At the ML-r2SCAN level, largely disordered Tc3Sr on amorphous Al2O3 with 7 O/nm² between them (remark: a learned potential made the glass; this method failed a lab check) shows an effective work function of 3.46 eV.